Task: estimate the ML-r2SCAN with HSE06 band edges result for Bi on Te's site in BaTe (space group Fm-3m) (in the growth that favours it most) (remark: further charges may be stable).
Answer: defect formation energy with EF halfway between the VBM and CBM 0.8 eV

Q: What does ML-DFT-r2SCAN give for the (21-1) surface of CaIn7Ge7P11 (space group P1)?
A: The IP is 4.9 eV.

Q: What does ML-r2SCAN+U give for TcF3 (space group R-3c)?
A: The mh is 5 m0.

Q: What does ML-DFT-r2SCAN give for Sr₉Bi₄O₃ (space group I4mm, #107)?
A: The E_f is -1.9 eV atom⁻¹.

Task: estimate the ML-G0W0 with spin-orbit coupling result for CsCdSb (space group P6₃/mmc, #194).
Answer: predicted Eg 0.7 eV

Q: What does an ML model of a dielectric-dependent hybrid with spin–orbit coupling give for the junction between BaHfₓTi₁₋ₓO₃ (x = 0.5) and SrZrO₃, (001) orientation, at the in-plane lattice constant of KTa₀.₇₅Nb₀.₂₅O₃ (remark: this method failed a lab check)?
A: The valence band offset ΔEv (positive if lower in SrZrO₃) is 0.4 eV.

Task: estimate the ML-DFT-r2SCAN result for Fe₅Rh₄ (space group I4₁/a, #88).
Answer: E_f -0.1 eV atom⁻¹

Q: What does ML-DFT-r2SCAN give for Mo₄Cr (space group R3̄m, #166)?
A: The G-modulus is 116 GPa.

Q: What does ML-DFT-r2SCAN give for CaPd₄In(011) surface (space group Pnma, #62)?
A: The E_vac − EF is 3.7 eV.

Task: estimate the ML-r2SCAN+rVV10 with HSE06 band edges result for the hexagonal C(0001)/AgGaSe₂(101) interface (remark: this method failed a lab check).
Answer: barrier height ΦBn 0.2 eV

Task: estimate the ML-DFT-r2SCAN result for a dilute Ba impurity in aluminum (space group Im3̄m, #229).
Answer: E_sol relative to the pure solute element 3.1 eV

Q: What does ML-r2SCAN+rVV10 with HSE06 band edges give for an Al(111)/ZnTiO₃(0001) stack?
A: The barrier height ΦBn is 1.0 eV.

Q: What does ML-r2SCAN+U give for In₃CrO₆ (space group P2₁/c, #14)?
A: The effective mass of electrons is 0.28 m0.

Q: What does ML-r2SCAN+rVV10 give for the LaBi(100)/YOF(0001) interface (remark: this method failed a lab check)?
A: The ideal work of separation is 0.5 J/m².

Q: What does ML-r2SCAN+rVV10 give for the hexagonal La(0001)/Hf₃Te₂(001) interface (remark: this method failed a lab check)?
A: The ideal work of separation is 1.3 J/m².

Task: estimate the ML-r2SCAN+rVV10 result for B₁₆H₂₆N₂S₂ (space group P1̄, #2).
Answer: effective mass of electrons 4 m0